Machine-learning estimates, not calculations

wurtzite ZnO (space group P63mc), C on Zn's site next to interstitial vanadium (V, which isn't a vacancy) by ML-hybrid DFT (HSE06) → binding energy (positive if they attract) (C_Zn(+2) + vanadium_i(+3) → C_Zn–vanadium_i(+5)) -1.01 eV
wurtzite GaN, Y on Ga's site next to interstitial Na by estimated HSE06 → charge-conserving binding energy for Y_Ga(0) + Na_i(+1) → Y_Ga–Na_i(+1) 0.12 eV
4H-SiC, Te_Si-Be_i pair by estimated HSE06 → binding energy evaluated at the conduction band's bottom 0.82 eV
AlN (space group P63mc), C(i) [0], wurtzite by ML-predicted r2SCAN → migration barrier 1.84 eV
monoclinic HfO2 (space group P21/c), nearest-neighbor pair of a Cu atom at an interstitial site and a Hf vacancy by surrogate HSE06 (remark: shallow levels aren't counted) → position of the +2/+1 level above the VBM 0.94 eV
α-quartz SiO2, extra, interstitial potassium atom beside interstitial hydrogen by ML-predicted HSE06 (remark: shallow levels aren't counted) → transition level above valence band (0/-2) 7.69 eV
β-Si3N4 (space group P63/m), C on N's site next to interstitial Cr by ML-HSE06 (remark: shallow levels aren't counted) → E(+2/+1) − E_VBM 1.16 eV
2H-WSe2 (space group P63/mmc), complex of Nb on the W sublattice and Re on the W sublattice at nearest-neighbour separation by surrogate HSE06 → binding energy (positive if they attract) (between neutral defects) 1.45 eV
CdTe (space group F-43m), Ti substituting Cd and migrating via a Cd vacancy with charge -2, zinc-blende by estimated HSE06 → migration barrier 1.35 eV
MgO (space group Fm-3m), scandium on the magnesium site next to an extra, interstitial nickel atom by surrogate HSE06 → binding energy (positive if they attract) (between neutral defects) 0.47 eV
InP (space group F-43m), +4 state of the Ge interstitial, zinc-blende by ML-HSE06 → long-range migration barrier 2.05 eV
diamond cubic Si (space group Fd-3m), Pt on Si's site next to interstitial Cr by ML-predicted HSE06 (remark: shallow levels aren't counted) → transition level above valence band (+1/0) 0.36 eV